ML estimates

| Compound | Functional | Remark | Conduction band offset ΔEc (positive if lower in β-Al1.25In0.5Ga0.25O3) [eV] |
|---|---|---|---|
| β-Al1.25In0.5Ga0.25O3/β-Al0.5In0.5GaO3 interface, strained to β-Al1.25In0.25Ga0.5O3 (001) | an ML model of a dielectric-dependent hybrid+SOC | this method failed a lab check | -0.47 |